compound, space group, system, method, remark, result
Zr3Al2Zn7Cu3Pd9, #123, -, ML-DFT-r2SCAN, -, G-modulus 46.4 GPa
NaLi5S3, Imm2, -, ML-r2SCAN+rVV10, -, hole eff. mass 1.28 m0
Sr4Ti2In5O17, Fm-3m, -, ML-DFT-r2SCAN, without LO-TO splitting, top zone-centre optical mode 752 cm⁻¹
a-SiO2/a-HfO2 interface with Yb–Po oxide interlayer (cation ratio 75:25), -, -, ML-DFT-r2SCAN, a learned potential made the glass; this method failed a lab check; the HfO2 is largely crystalline, Vth shift -0.600 V
bcc elemental tantalum, -, dilute-limit Ru incorporation, ML-DFT-r2SCAN, -, heat of solution with respect to the pure elemental solute -1.34 eV
bilayer MgCu3F2(OH)6, -, -, ML-r2SCAN+rVV10, this method failed a lab check, work of adhesion 0.842 J m-2
Hf2Sc4Ga3Ge3Pd6, #38, "pair of Pd_Ge and Ge_Pd antisite defects, charge: 0", ML-DFT-r2SCAN, -, ΔE for site exchange of a nearby atom pair 1.00 eV
Ca3NiSn3, #12, (100) surface, ML-RPBE, -, RPBE ΔE_ads(*H) -0.24 eV
melt-quenched amorphous phosphorus silicon oxynitride (P0.63Si0.37O1.206N0.739), -, -, ML-r2SCAN+rVV10, a learned potential made the glass, formation energy per atom (E_form) -1.84 eV atom⁻¹
amorphous SiO2/HfO2 with an oxide layer of 75% Zr and 25% Sn, -, -, ML-DFT-r2SCAN, a learned potential made the glass; this method failed a lab check; the HfO2 is largely crystalline, Vth shift -0.140 V
Cu5GaZn2, #139, (001) surface, ML-DFT-r2SCAN, -, surface energy per unit area 1.40 J m-2
Bi5Nb3O15, #30, -, ML-DFT-r2SCAN, -, predicted Eg 2.18 eV
CuAu(101)/CeO2(111) interface, -, -, ML-r2SCAN+rVV10, this method failed a lab check, interfacial work of separation 1.03 J m-2
melt-quenched amorphous Ge0.36In0.27Se0.2Ta0.17, -, -, ML-r2SCAN+rVV10, a learned potential made the glass, formation energy per atom (E_form) -0.13 eV atom⁻¹
amorphous Te86Mg14 oxynitride with 28% N, -, -, an ML model of a learned potential, -, specific mass 4.64 g/cm³
Ni3Hf, P4/mmm, (102) surface, ML-DFT-r2SCAN, -, E_vac − EF 4.41 eV
Ti2Ga2FeO2, #111, -, ML-DFT-r2SCAN, -, G-modulus 66 GPa
"Al0.9375Ga0.0625As0.3125Sb0.6875/Al0.25In0.75As, coherently strained to (001)-oriented In0.625Ga0.375P", -, -, ML-HSE06 + SOC, this method failed a lab check, valence-band edge of the first layer above that of the second layer 0.35 eV
distrontium stannate, #139, (001) surface, ML-DFT-r2SCAN, -, ionization potential (IP) 4.43 eV
cubic ZrN(100) contact on cubic Si(110), -, -, ML-r2SCAN+rVV10 with HSE06 band edges, this method failed a lab check, Schottky barrier to the conduction band 0.89 eV
PbHfO3/BiScO3 on LaAl0.75Lu0.25O3(001), -, -, an ML model of a dielectric-dependent hybrid + SOC, this method failed a lab check, valence-band edge of the first layer above that of the second layer 0.02 eV
orthorhombic molybdenum nickel boride, -, "B vacancy hopping, path: the easiest", ML-r2SCAN on a learned potential's paths, -, migration energy 2.16 eV
Ba5ZnAl5, #187, -, ML-DFT-PBEsol, -, E_form -0.22 eV atom⁻¹
HgFePuO6, #163, "pair of Pu_Fe and Fe_Pu antisite defects, charge: 0", ML-DFT-r2SCAN, -, ΔE for site exchange of a nearby atom pair 1.06 eV
NiAl(110)–monolayer HfSe2 interface, -, -, ML-r2SCAN+rVV10 with HSE06 band edges, this method failed a lab check, Schottky barrier to the conduction band 0.24 eV
P63/mmc TaS2(0001) on Cmc21 MoP2(010), -, -, ML-r2SCAN+rVV10, this method failed a lab check, interfacial work of separation 0.50 J m-2
Zn3Ni2Ti4O12, #15, -, ML-DFT-HSE06, -, predicted Eg 0.98 eV
RhPb/AlP(001) interface, -, -, ML-DFT-r2SCAN, -, interfacial energy per unit area (γ_int) 0.62 J m-2
lutetium tungstate, #113, -, ML-r2SCAN+D4, -, predicted Eg 4.71 eV
PtCoO2/GaN(0001) interface, -, -, ML-r2SCAN with HSE06 band edges, this method failed a lab check, Schottky barrier to the conduction band 0.61 eV
Mn3V3Si2, #1, (001) surface, ML-DFT-r2SCAN, -, surface energy per unit area 2.24 J m-2
CaMg2F6, #162, -, ML-r2SCAN+U and HSE06, -, static dielectric constant 5.76